compound  symmetry  functional  remark  result
Ba2Ag6Si3  P-62m  ML-DFT-r2SCAN  -  total solar absorptance of an opaque surface 44 %
Mg8Hg3PtS15  P1  ML-r2SCAN+rVV10 and r2SCAN  -  intensity of the strongest infrared line 970 km/mol
Rb4Ga3Si3O12Cl  P21  ML-DFT-r2SCAN  -  largest effective e31 of a substrate-clamped film 0.11 C/m²
S25Se72Si3 glass  -  ML-r2SCAN+rVV10  a learned potential made the glass  mean bond distance 2.28 Å